Estimated by a model fitted to DFT

gallium nitride (GaN), Be–H defect pair (Be_i–H_i); ML-predicted HSE06 (remark: shallow levels aren't counted); (3+/1+) charge transition level above the VBM: 1.44 eV
3C-silicon carbide [F-43m], V_C-mediated Zn_C diffusion, neutral charge state; ML-estimated r2SCAN; migration barrier: 5.69 eV
molybdenite (molybdenum disulfide) [P6_3/mmc], Mg–Te defect pair (Mg_Mo–Te_S); surrogate HSE06 (remark: shallow levels aren't counted); (0/1−) charge transition level above the VBM: 0.52 eV
zincblende boron nitride, W–H defect pair (W_B–H_i); ML-estimated HSE06; E_bind ((W_B-H_i)[2+] from W_B[1+] + H_i[1+], > 0 is attractive): 1.07 eV
α-alumina [R-3c], Mg–Sn defect pair (Mg_Al–Sn_Al); ML-predicted HSE06; E_bind ((Mg_Al-Sn_Al)[1+] from Mg_Al[0] + Sn_Al[1+], > 0 is attractive): 0.15 eV
gallium arsenide (GaAs), Al–As defect pair (Al_Ga–As_Ga); estimated HSE06 (remark: shallow levels aren't counted); (1+/0) charge transition level above the VBM: 0.8 eV
silicon (Si), substitutional N neighboring substitutional vanadium; estimated HSE06; E_bind ((N_Si-vanadium_Si)[1−] from N_Si[1−] + vanadium_Si[0], > 0 is attractive): 1.59 eV
alpha-quartz silica, Zn–H defect pair (Zn_Si–H_i); ML-estimated HSE06; E_bind ((Zn_Si-H_i)[3−] from Zn_Si[2−] + H_i[1−], > 0 is attractive): -1.29 eV